{"compound": "ScZn2Al", "space_group": "P4/mmm", "method": "ML-r²SCAN", "formation energy [eV/atom]": -0.37}
{"compound": "amorphous Al57Zr28Hf15 oxide", "method": "ML-r2SCAN+rVV10", "remark": "a learned potential made the glass", "Young's modulus [GPa]": 149}
{"compound": "Mo2YN3", "space_group": "C2/m, No. 12", "method": "ML-r²SCAN", "bulk modulus [GPa]": 265}
{"compound": "NiSi2(111)/1L-ZrS3 junction", "method": "ML-r2SCAN+rVV10", "unrelaxed work of separation [J/m²]": 0.37}
{"compound": "ZrMg2O4", "space_group": "Pnma, No. 62", "method": "ML-r2SCAN0", "static dielectric constant": 15.0}
{"compound": "AlN/GaP heterojunction on GaAs(001)", "method": "ML-HSE06 + spin-orbit coupling", "remark": "this method failed a lab check", "electron barrier from the first layer into the second [eV]": -0.92}
{"compound": "melt-quenched amorphous ZnGaSiOx (Zn:Ga:Si = 46:43:11)", "method": "ML-r2SCAN+rVV10", "remark": "a learned potential made the glass", "density [g/cm³]": 4.92}
{"compound": "InGaAs2(001)/TiRu interface", "method": "ML-r2SCAN with HSE06 band edges", "remark": "this method failed a lab check", "electron barrier [eV]": -0.10}
{"compound": "As2S3", "space_group": "R-3m, No. 166", "system": "S vacancy hopping, ion charge: -2, path: the easiest", "method": "ML-r2SCAN+rVV10 on a learned potential's paths", "migration barrier [eV]": 0.63}
{"compound": "Nb2HfCaO8", "space_group": "C2, No. 5", "method": "ML-HSE", "static dielectric constant": 25.9}
{"compound": "Ge(111)/TiRe interface", "method": "ML-r2SCAN with HSE06 band edges", "remark": "this method failed a lab check", "electron barrier [eV]": 0.48}
{"compound": "LiTePd3Pt3", "space_group": "Imm2, No. 44", "method": "ML-r²SCAN", "shear modulus [GPa]": 46.8}
{"compound": "(140)-oriented Pd5IrSi3 surface", "space_group": "Amm2, No. 38", "method": "ML-r²SCAN", "surface energy [J/m2]": 1.64}
{"compound": "Ga3In2Al4As4P5", "space_group": "C2221, No. 20", "system": "C_{P}", "method": "ML-r2SCAN+rVV10 with HSE06 band edges", "remark": "further charges may be stable", "transition level above valence band (0/-1) [eV]": 0.03}
{"compound": "CoGaNd3Ge3Sb3Se10", "space_group": "P21/c, No. 14", "method": "ML-r²SCAN", "electron effective mass [m_e]": 0.70}
{"compound": "fcc Ag(100) contact to tetragonal MnF2(110)", "method": "ML-r2SCAN+rVV10 with HSE06 band edges", "remark": "this method failed a lab check", "electron barrier [eV]": 2.21}
{"compound": "Ir6Co2Sc", "space_group": "Immm, No. 71", "method": "ML-r²SCAN", "formation energy [eV/atom]": -0.21}
{"compound": "Sr2PH", "space_group": "P21/c", "method": "ML-r²SCAN", "electron effective mass [m_e]": 0.96}
{"compound": "LaRh2Y2", "space_group": "Immm, No. 71", "method": "ML-r²SCAN", "resistivity at 300 K [μΩ cm]": 54}
{"compound": "amorphous Si91Bi9 oxynitride with 50% N", "method": "ML-r2SCAN+rVV10", "remark": "a learned potential made the glass", "formation energy [eV/atom]": -1.83}
{"compound": "dwornikite (NiSO4·H2O)", "method": "ML-r²SCAN", "electron effective mass [m_e]": 20.3}
{"compound": "amorphous B63Bi26W11 oxide", "method": "ML-r2SCAN+rVV10", "remark": "a learned potential made the glass", "density [g/cm³]": 5.02}
{"compound": "C10H18N4O3", "space_group": "Cmcm, No. 63", "method": "ML-HSE", "estimated band gap [eV]": 4.74}
{"compound": "Y12Sn8Bi5Te6As3", "space_group": "Pm", "system": "neutral Bi vacancy, Bi-rich", "method": "ML-r²SCAN", "formation energy [eV]": 0.95}